Machine-learning estimates, not calculations

At the surrogate HSE06 level, a pair made of N in an interstitial position and Sc on the Si site in 4H-silicon carbide shows a complex binding energy (isolated defects minus complex) for (Sc_Si-N_i)^+1 from Sc_Si^0 + N_i^+1 of 1.35 eV.